{"compound": "amorphous Hf4Se76S20", "method": "ML-r2SCAN+rVV10", "remark": "a learned potential made the glass", "density ρ [g/cm^3]": 3.9}
{"compound": "amorphous In38Au36Sn26 oxide", "method": "ML-r2SCAN+rVV10", "remark": "a learned potential made the glass", "density ρ [g/cm^3]": 7.7}
{"compound": "amorphous Al44Zr37Ba19 oxynitride with 19% N", "method": "ML-r2SCAN+rVV10", "remark": "a learned potential made the glass", "density ρ [g/cm^3]": 4.5}
{"compound": "amorphous 31In2O3·40.8SiO2·9.9Al2O3·18.3MgO", "method": "ML-r2SCAN+rVV10", "remark": "a learned potential made the glass", "density ρ [g/cm^3]": 4.7}
{"compound": "amorphous 53.8In2O3·38.5SnO2·7.7WO3", "method": "ML-r2SCAN+rVV10", "remark": "a learned potential made the glass", "density ρ [g/cm^3]": 6.8}
{"compound": "amorphous Ag77B13Ti6Ga4 oxide", "method": "ML-r2SCAN+rVV10", "remark": "a learned potential made the glass", "density ρ [g/cm^3]": 6.7}
{"compound": "amorphous 73.5SiO2·18.4ZnO·8.1La2O3", "method": "ML-r2SCAN+rVV10", "remark": "a learned potential made the glass", "density ρ [g/cm^3]": 3.4}
{"compound": "amorphous Fe69Al13B18", "method": "ML-r²SCAN", "remark": "a learned potential made the glass", "density ρ [g/cm^3]": 6.7}
{"compound": "amorphous Si54Al32Zr14 oxide", "method": "ML-r2SCAN+rVV10", "remark": "a learned potential made the glass", "density ρ [g/cm^3]": 2.9}
{"compound": "amorphous 63.4SnO2·27.3PbO·9.3Al2O3", "method": "ML-r2SCAN+rVV10", "remark": "a learned potential made the glass", "density ρ [g/cm^3]": 6.5}
{"compound": "amorphous 67.5SnO2·24.5Al2O3·7.9Ga2O3", "method": "ML-r2SCAN+rVV10", "remark": "a learned potential made the glass", "density ρ [g/cm^3]": 5.5}
{"compound": "amorphous Al48Zr32Hf20 oxide", "method": "ML-r2SCAN+rVV10", "remark": "a learned potential made the glass", "density ρ [g/cm^3]": 5.5}
{"compound": "amorphous Ge38As19Te6Se37", "method": "ML-r2SCAN+rVV10", "remark": "a learned potential made the glass", "density ρ [g/cm^3]": 4.8}
{"compound": "amorphous Ti28La23Si35B14", "method": "ML-r²SCAN", "remark": "a learned potential made the glass", "density ρ [g/cm^3]": 4.9}
{"compound": "amorphous Ni56Ta19Ti18Zr7", "method": "ML-r²SCAN", "remark": "a learned potential made the glass", "density ρ [g/cm^3]": 9.8}
{"compound": "amorphous Ni52La46P2", "method": "ML-r²SCAN", "remark": "a learned potential made the glass", "density ρ [g/cm^3]": 7.2}
{"compound": "amorphous Sb49Te38S13", "method": "ML-r2SCAN+rVV10", "remark": "a learned potential made the glass", "density ρ [g/cm^3]": 5.6}
{"compound": "amorphous Zr44Zn24Ta18Ti14 oxide", "method": "ML-r2SCAN+rVV10", "remark": "a learned potential made the glass", "density ρ [g/cm^3]": 5.9}
{"compound": "amorphous 66.7La2O3·13.3HfO2·11.7SiO2·8.3CaO", "method": "ML-r2SCAN+rVV10", "remark": "a learned potential made the glass", "density ρ [g/cm^3]": 6.2}
{"compound": "amorphous Ge17In32Sn8Se43", "method": "ML-r2SCAN+rVV10", "remark": "a learned potential made the glass", "density ρ [g/cm^3]": 5.6}
{"compound": "amorphous Ge23Si4Se73", "method": "ML-r2SCAN+rVV10", "remark": "a learned potential made the glass", "density ρ [g/cm^3]": 4.0}
{"compound": "amorphous Ga17Ge23As32Te28", "method": "ML-r2SCAN+rVV10", "remark": "a learned potential made the glass", "density ρ [g/cm^3]": 5.2}
{"compound": "amorphous Fe71Ni29", "method": "ML-r²SCAN", "remark": "a learned potential made the glass", "density ρ [g/cm^3]": 8.0}
{"compound": "amorphous Ni75Ta17Zr8", "method": "ML-r²SCAN", "remark": "a learned potential made the glass", "density ρ [g/cm^3]": 10.8}
{"compound": "amorphous Zn8Te92", "method": "ML-r2SCAN+rVV10", "remark": "a learned potential made the glass", "density ρ [g/cm^3]": 5.7}
{"compound": "amorphous W17Zn83", "method": "ML-r2SCAN+rVV10", "remark": "a learned potential made the glass", "density ρ [g/cm^3]": 9.3}
{"compound": "amorphous Te56La44 oxide", "method": "ML-r2SCAN+rVV10", "remark": "a learned potential made the glass", "density ρ [g/cm^3]": 5.7}
{"compound": "amorphous Mo67La33", "method": "ML-r²SCAN", "remark": "a learned potential made the glass", "density ρ [g/cm^3]": 8.1}
{"compound": "amorphous As19Sb21Se60", "method": "ML-r2SCAN+rVV10", "remark": "a learned potential made the glass", "density ρ [g/cm^3]": 4.9}
{"compound": "amorphous Si0.66Mg0.17Zr0.17O0.68N0.767", "method": "ML-r2SCAN+rVV10", "remark": "a learned potential made the glass", "density ρ [g/cm^3]": 3.4}
{"compound": "amorphous Hf47Cu42Al11", "method": "ML-r²SCAN", "remark": "a learned potential made the glass", "density ρ [g/cm^3]": 11.4}
{"compound": "amorphous Ta32Mo8C60", "method": "ML-r²SCAN", "remark": "a learned potential made the glass", "density ρ [g/cm^3]": 10.3}